Within ML-DFT-r2SCAN, ZnBaF4 (space group Pnma) is found to have a crystal binding energy relative to isolated atoms of 4.57 eV per atom. Within ML-DFT-r2SCAN, AlGa4Cu4 (space group I4/mmm) is found to have a crystal binding energy relative to isolated atoms of 3.44 eV per atom. Within ML-DFT-r2SCAN, AlPd9Zr2 (space group P4/mmm) is found to have a crystal binding energy relative to isolated atoms of 5.14 eV per atom. Al5Ni2 (space group C2/c) was studied in ML-DFT-r2SCAN, where its crystal binding energy relative to isolated atoms equals 4.28 eV per atom. Within ML-DFT-r2SCAN, Al7ScAg8S16 (space group P1) is found to have a crystal binding energy relative to isolated atoms of 4.05 eV per atom. Within ML-r2SCAN+rVV10, Al2CoRbTe4 (space group C2) is found to have a crystal binding energy relative to isolated atoms of 3.45 eV per atom. Within ML-DFT-r2SCAN, Al2Ir3Sr (space group P6/mmm) is found to have a crystal binding energy relative to isolated atoms of 5.77 eV per atom. AsON (space group Pca2_1) was studied in ML-DFT-r2SCAN, where its crystal binding energy relative to isolated atoms equals 3.79 eV per atom.